These calculated values have been blurred a little, so none is exact

α-Al2O3, N_O-V_O complex by approximate HSE06 → transition level above valence band (+4/+3) 1.1 eV
monoclinic ZrO2 in P21/c, Hf_Zr-La_Zr complex by approximate HSE06 → association energy for Hf_Zr(0) + La_Zr(0) → Hf_Zr–La_Zr(0) -0.47 eV
baddeleyite-type HfO2, single O interstitial as a nearest neighbour of the Zr-on-Hf substitution by approximate HSE06 → binding energy when E_F lies at the conduction band's bottom 0.08 eV
silicon, Se at a site normally held by Si next to B occupying one Si site by approximate HSE06 (remark: at or just beyond a band edge in HSE06) → ε(0/-1) measured down from the conduction band edge -0.27 eV